Machine-learning estimates for materials that may not exist (not calculations).

Al2 Ba1 Ga2 (P4/nmm, tetragonal)
functional: ML-DFT (r2SCAN)
plasma energy: 4.14 eV

Sc9SnBi3Se9 (P-4m2)
functional: ML-DFT (r2SCAN)
intraband plasma energy at the r2SCAN level: 3.13 eV

In2 Mn1 Se6 Ta2 (C2/m, monoclinic)
functional: ML-DFT (r2SCAN)
plasma energy: 1.50 eV

YSn2P4 (R-3m)
functional: ML-r²SCAN+D4, from the Fermi surface
⟨ωp⟩: 2.92 eV

Ba8 Ce18 Mg3 S36 Te6 (R-3, rhombohedral)
functional: ML-r²SCAN+rVV10
plasma energy: 0.27 eV

Ir4 Pd1 Sn4 Ti3 (Cmcm, orthorhombic)
functional: ML-DFT (r2SCAN)
plasma energy: 2.34 eV

Re1 Ru1 Si2 Tc2 (P-3m1, trigonal)
functional: ML-DFT (r2SCAN)
plasma energy: 5.96 eV

Ag3MnBr2F6 (C2/m)
functional: ML-r²SCAN+U
plasma energy: 1.28 eV

CaMg2In5 (I4/mmm)
functional: ML-DFT (r2SCAN)
plasma energy: 6.84 eV

Mg16 Na6 Os7 (Fm-3m, cubic)
functional: ML-DFT (r2SCAN)
plasma energy: 2.59 eV

Nb2Fe3Co (R-3m)
functional: ML-DFT (r2SCAN)
plasma energy: 2.88 eV

Ge1 Mn3 Sc6 Ta2 (Pm, monoclinic)
functional: ML-DFT (r2SCAN)
plasma energy: 1.64 eV

Ba3 Bi4 Zn4 (Immm, orthorhombic)
functional: ML-r²SCAN+rVV10
plasma energy: 2.27 eV

Au1 La2 Pt4 Sb3 (P-4m2, tetragonal)
functional: ML-DFT (r2SCAN)
plasma energy: 3.81 eV

Cu3 Ge2 Sc3 Si1 (P-62m, hexagonal)
functional: ML-DFT (r2SCAN)
plasma energy: 2.02 eV

S5 Y2 (Cmcm, orthorhombic)
functional: ML-r²SCAN+rVV10
plasma energy: 5.56 eV

Ir1 Nb18 Rb3 Rh5 Se32 (Pm, monoclinic)
functional: ML-DFT (r2SCAN)
intraband plasma energy at the r2SCAN level: 1.10 eV

BaLa2Al4In2Ir3Pt3 (P3m1)
functional: ML-DFT (r2SCAN)
plasma energy: 3.81 eV

HfRhAg4Ga (P4/mmm)
functional: ML-DFT (r2SCAN)
plasma energy: 4.14 eV

Mo3 Si3 W2 (Ibam, orthorhombic)
functional: ML-DFT (r2SCAN)
plasma energy: 3.40 eV

Cu1 Ta2 W1 (Cmmm, orthorhombic)
functional: ML-DFT (r2SCAN)
plasma energy: 5.39 eV

Au3 Bi7 Ge1 (Pmm2, orthorhombic)
functional: ML-DFT (r2SCAN)
plasma energy: 4.39 eV

Ge2 Sn1 Sr2 (Cmmm, orthorhombic)
functional: ML-DFT (r2SCAN)
plasma energy: 4.16 eV

Ni1 Sb1 Si2 (C2/m, monoclinic)
functional: ML-r²SCAN+rVV10
plasma energy: 4.79 eV

TaFe4Ca (F-43m)
functional: ML-DFT (r2SCAN)
plasma energy: 2.92 eV

As8 Co15 Sc14 (Imm2, orthorhombic)
functional: ML-DFT (r2SCAN)
plasma energy: 1.34 eV

Ge8 In5 Rh4 Ru3 Sc1 (P4mm, tetragonal)
functional: ML-DFT (r2SCAN)
plasma energy: 2.87 eV

Au1 Pd8 Zn2 (C2/m, monoclinic)
functional: ML-DFT (r2SCAN)
plasma energy: 3.91 eV

AgAuAl (Cmcm)
functional: ML-DFT (r2SCAN)
plasma energy: 6.65 eV

Cu4NiP8Ru9 (Pmmm)
functional: ML-DFT (r2SCAN)
plasma energy: 3.45 eV

Mn2 Sc2 Sn1 (Cmmm, orthorhombic)
functional: ML-DFT (r2SCAN)
plasma energy: 3.05 eV

V3MoS6 (P6322)
functional: ML-r²SCAN+rVV10
plasma energy: 0.39 eV